{"compound": "Ba₂SnAs₂", "space_group": "P2₁/c", "method": "ML-G0W0 with spin-orbit coupling", "predicted electronic band gap [eV]": 1.02}
{"compound": "La₂TaO₂", "space_group": "I4/mmm", "method": "ML-HSE06", "predicted electronic band gap [eV]": 0.00}
{"compound": "Na3Sr2EuSb2As", "space_group": "Amm2", "method": "ML-HSE06", "predicted electronic band gap [eV]": 1.25}
{"compound": "AgSi₂₉N₄₀", "space_group": "P1", "method": "ML-HSE06", "predicted electronic band gap [eV]": 1.18}
{"compound": "SrLaScZrO6", "space_group": "Pc", "method": "ML-HSE06", "predicted electronic band gap [eV]": 5.74}
{"compound": "Cs₂KSr₃As₃", "space_group": "Pnma", "method": "ML-HSE06", "predicted electronic band gap [eV]": 1.76}
{"compound": "AgGa₂PS₂", "space_group": "P4̄m2", "method": "ML-HSE06", "predicted electronic band gap [eV]": 1.76}
{"compound": "Al4Si3O12", "space_group": "Pnma", "method": "ML-HSE06", "predicted electronic band gap [eV]": 6.86}
{"compound": "Ca₂CuYO₃Se", "space_group": "P4/nmm", "method": "ML-HSE06", "predicted electronic band gap [eV]": 2.70}
{"compound": "BaAgCdGaSe₄", "space_group": "I4̄", "method": "ML-HSE06+D3", "predicted electronic band gap [eV]": 1.50}
{"compound": "Ba₂HfTiN₄", "space_group": "P4mm", "method": "ML-HSE06", "predicted electronic band gap [eV]": 1.89}
{"compound": "Ba₃Mg₃Sc₄P₈", "space_group": "P2₁", "method": "ML-HSE06", "predicted electronic band gap [eV]": 1.46}
{"compound": "La₃Fe₅O₈I₄Cl₄", "space_group": "Cmc2₁", "method": "ML-HSE06", "predicted electronic band gap [eV]": 1.97}
{"compound": "Ca3HfSi2O9", "space_group": "P21/c", "method": "ML-HSE06", "predicted electronic band gap [eV]": 6.50}
{"compound": "Fe₃BTe₃RhO₃", "space_group": "I4/m", "method": "ML-HSE06", "predicted electronic band gap [eV]": 0.31}
{"compound": "Ni₃HfO₅", "space_group": "Pmma", "method": "ML-HSE06", "predicted electronic band gap [eV]": 3.86}